Estimates from a network trained on simulations for real and hypothetical materials:

ML-r2SCAN gives the (1 0 1) surface plane of ScZrFeRh (space group P4mm, no. 99) an adsorption energy of H2O by r2SCAN of -1.0 eV.
ML-r2SCAN+rVV10 predicts that ReRuSe2S2 (space group P-1, no. 2) (temperature: 300) has a mean lattice thermal conductivity with one isotope of each element at 300 K by the Boltzmann equation in r2SCAN of 33 W/(m K).
ML-r2SCAN gives a dilute Mn impurity in face-centered cubic W a heat of solution from its element of 0.6 eV.
ML-r2SCAN predicts that the (001) surface of VFe2ZnSi4 (space group Pmmm) has a work function of 4.4 eV.
ML-r2SCAN predicts that Na2NbBrO6 (space group P21) has a hole mass of 9 m_e.
ML-r2SCAN with hybrid band edges predicts that a-Ge0.9Zr0.1O2 deposited on ML MoS2 (remark: a learned potential made the glass; this method failed a lab check) has an electron barrier of 0.9 eV.
an ML model of a dielectric-dependent hybrid+SOC predicts that the β-Ga0.75Al1.25O3/β-Ga1.75In0.25O3 interface (substrate: β-Ga2O3(001)) (remark: this method failed a lab check) has an electron barrier from the first layer into the second of -1.3 eV.
ML-r2SCAN with HSE06's shift predicts that amorphous Sc46La35Hf19 oxide (remark: a learned potential made the glass; this method failed a lab check) has an estimated Tauc gap of 5.3 eV.
ML-r2SCAN predicts that the (3 1 0) surface plane of LaZrSbO6 (space group Pna21, no. 33) has a surface energy of 1.3 J/m2.
ML-r2SCAN+U predicts that Mn2WO5 (space group P21/c, no. 14) has an electron effective mass of 3 m_e.
ML-r2SCAN gives garnet-type Na3Ga3Te2O12 an electron effective mass of 0.4 m_e.
ML-r2SCAN+rVV10 predicts that Cs2Na6TlHg2Bi2Sb (space group P21, no. 4) has a formation energy of -0.4 eV/atom.
ML-r2SCAN predicts that Rb2SnF6 (space group R-3, no. 148) (remark: without LO-TO splitting) has a highest zone-center phonon of 563 cm-1.
ML-HSE06+SOC predicts that the GaSb/Cd0.5625Zn0.4375Te interface (substrate: GaSb(001)) (remark: this method failed a lab check) has an electron barrier from the first layer into the second of 0.3 eV.
ML-r2SCAN with HSE06's shift predicts that amorphous hafnium silicon zirconium oxide (Hf0.58Si0.24Zr0.18O2) (remark: a learned potential made the glass; this method failed a lab check) has an estimated Tauc gap of 5.5 eV.
ML-r2SCAN+rVV10 gives AgAuSc2Se4 (space group I-42m, no. 121) a shear modulus of 10 GPa.
ML-r2SCAN gives Mg and Li on each other's sites in LiMgPO4 (space group Pnma) (charge: 0) an energy to exchange two nearby atoms of 0.7 eV.
ML-RPBE gives the (010) surface of Au2In2Ga (space group P21/m) an adsorption energy of N by RPBE of 1.5 eV.
ML-r2SCAN predicts that NaNi8Ag7I3Cl21 (space group Pnma, no. 62) has a hole mass of 2.6 m_e.
ML-r2SCAN predicts that the (1 1 8) surface plane of MnCoCuZn (space group I-4m2, no. 119) has a work function of 4.3 eV.
ML-r2SCAN on a learned potential's paths predicts that Hf diffusing interstitially in Hf2Sc3Mo26Rh3 (space group R-3m, no. 166) (path: the easiest) has a migration barrier of 0.9 eV.
ML-r2SCAN predicts that the (1 0 -1) surface plane of ordered Ge0.5Si0.5Te0.5Se1.5 (space group P1, no. 1) has a surface energy of 0.4 J/m2.
an ML model of the study of a defect (r2SCAN+rVV10, against HSE06's band edges) gives interstitial Al in CuHg2InSe4 (space group Cm) (remark: further charges may be stable) a defect's formation energy in mid-gap, under the growth that favours it of 1.3 eV.
ML-r2SCAN predicts that HgCd2Ba3Se6 (space group Pmc21) has a formation energy of -1.5 eV/atom.
ML-r2SCAN+rVV10 predicts that amorphous Si84Mg16 oxide (remark: a learned potential made the glass) has a formation energy of -3.0 eV/atom.
ML-r2SCAN gives Sn2Se5 (space group Pbcn, no. 60) a formation energy of -0.3 eV/atom.
ML-r2SCAN gives the (0 0 1) surface plane of Y4NAs2 (space group Cmcm, no. 63) a work function of 3.1 eV.
ML-r2SCAN predicts that paired Cd-on-B and B-on-Cd antisites in Zr3Cd2B4 (space group R-3m, no. 166) (charge: 0) has an energy to exchange two nearby atoms of 3.8 eV.
ML-r2SCAN gives the (10-10) surface plane of LuMnGa2Si2 (space group P63/mmc, no. 194) a surface energy of 1.2 J/m2.
ML-r2SCAN predicts that CaHfPd6 (space group P4/mmm, no. 123) has a plasma frequency of 4.1 eV.
ML-r2SCAN+U predicts that SmVAs2O7 (space group P21/c, no. 14) has a formation energy of -2.3 eV/atom.
ML-r2SCAN+rVV10 gives amorphous tin lead oxide (Pb/(Sn+Pb) = 0.49) (remark: a learned potential made the glass) a Young's modulus of 53 GPa.